Learned estimates of DFT results (not calculations)

crystal	symmetry	case	theory	remark	result
1L h-BN/Sc (0001)	-	-	ML-r2SCAN+rVV10 with HSE06 band edges	this method failed a lab check	E_c − E_F at the interface 1.6 eV
triclinic BiGaHf2Ti4O16	P-1, triclinic	-	ML-HSE06 hybrid DFT	-	predicted band-gap energy 3.2 eV
monoclinic ordered In1.75Ga0.25O3	C2/c, monoclinic	Cl_O center	ML-HSE06 hybrid DFT	further charges may be stable	trap level E_t − E_v (1+/0) 2.7 eV
orthorhombic CaYCuTeS2	Cmcm, orthorhombic	-	ML-r2SCAN+rVV10	-	bulk modulus K 52 GPa